Estimates for ideal, clean interfaces

We ran ML-r2SCAN+rVV10 on Ti(10-11) on Y2O3(110) (remark: this method failed a lab check: work of separation) and found that its work of separation is 2.36 J m-2. We ran ML-r2SCAN+rVV10 on Y2C(0001) on Ca2Sn(001) (remark: this method failed a lab check: work of separation) and found that its work of separation is 1.32 J m-2. When LaNi2(111) on PdCu3(100) is calculated with ML-r2SCAN+rVV10, the work of separation is 2.91 J m-2. When ScNi2(111) on TiB2(0001) is calculated with ML-r2SCAN+rVV10, the work of separation is 5.4 J m-2. When TaAs(001) on TiSi(110) is calculated with ML-r2SCAN+rVV10, the work of separation is 3.25 J m-2. When KDyS2(10-14) on VFeSb(110) is calculated with ML-r2SCAN+rVV10, the work of separation is 1.01 J m-2. When Ti2AlN(10-10) on orthorhombic BaTiO3(100) is calculated with ML-r2SCAN+rVV10 (remark: this method failed a lab check: work of separation), the work of separation is 1.68 J m-2. When C2/c BiVO4(110) on Pnma BiCuS2(001) is calculated with ML-r2SCAN+rVV10, the work of separation is 0.45 J m-2. We ran ML-r2SCAN+rVV10 on V3Ge(110) on YB2(11-20) and found that its work of separation is 4.09 J m-2. When RbTmS2(0001) on AlAs(110) is calculated with ML-r2SCAN+rVV10, the work of separation is 0.19 J m-2. When LaPd3(111) on Ti3SiC2(0001) is calculated with ML-r2SCAN+rVV10, the work of separation is 3.8 J m-2. We ran ML-r2SCAN+rVV10 on MnGa(001) on GaAs(100) (remark: this method failed a lab check: work of separation) and found that its work of separation is 2.56 J m-2.